README: all listed values are machine-learned estimates of what the stated method would give and should not be cited as calculations or measurements. Some random noise has been added.

This section concerns the S2SnV complex in germanium, whose total neutral-cluster binding energy in ML-estimated HSE06 is 5.4 eV.
With exchange and correlation described by ML-estimated HSE06, the neutral-pair binding energy for Fe at an interstitial site immediately neighbouring C at an interstitial site in SiGe, ordered as zinc blende (the real alloy is random) is about 1.5 eV.
The ML-estimated HSE06 functional places the sequential binding energy (energy with which the preformed neutral cluster holds one further neutral interstitial) for silicon containing an extra Pd atom between lattice sites attached to a cluster of two Sn substituted next to a vacancy at 2.6 eV.
If ML-estimated HSE06 is used for Cd on a host lattice site in the first coordination shell of a substitutional Ti atom in germanium, the resulting neutral-pair binding energy (positive when the pair is more stable than its separate neutral parts) is 0.3 eV.
Question: For a substitutional Cr atom next to Ru at an interstitial site in germanium, what is the pairing energy (isolated neutral defects minus neutral pair, positive if bound) in ML-estimated HSE06? Answer: 2.0 eV.
This section concerns one Zn atom in an interstitial position with Bi on the Ge sublattice as its nearest neighbour in germanium (remark: all defects neutral), whose pairwise binding energy in ML-estimated HSE06 is about 0.5 eV.
Within the ML-estimated HSE06 approximation, the interstitial trapping energy (energy before capture minus energy after, neutral charge states throughout) for the Nb interstitial bound to the vacancy-dopant cluster Be2V in germanium takes the value 2.5 eV.
At the ML-estimated HSE06 level, the overall cluster binding energy (all species neutral, positive when more stable than the fully separated parts) for a complex of one vacancy and one Bi and two Mg on adjoining lattice sites in Si (Fd-3m) is 6.0 eV.
[ML-estimated HSE06] The trapping energy (energy released when the neutral cluster binds one more neutral interstitial) for an interstitial Nb atom held at the N3V cluster in germanium is 3.5 eV.
This section concerns Co at an interstitial site paired with the O interstitial at nearest-neighbour distance in Si, whose pairing energy (isolated neutral defects minus neutral pair, positive if bound) in ML-estimated HSE06 is 0.5 eV.
For reference, the ML-estimated HSE06 pair binding energy (neutral charge states, negative if unbound) for SiGe with the Co_i defect sitting right next to the Cd-on-Si substitution is 1.4 eV.
When substitutional Zr on the Ge site paired with the Ag-on-Ge substitution at nearest-neighbour distance in SiGe, ordered as zinc blende (the real alloy is random) (remark: all defects neutral) is treated with ML-estimated HSE06, the binding energy is about 1.05 eV.
With ML-estimated HSE06, the neutral-pair binding energy for the nearest-neighbour pair of the Te_Ge substitutional defect and an interstitial N atom in germanium is 1.2 eV.
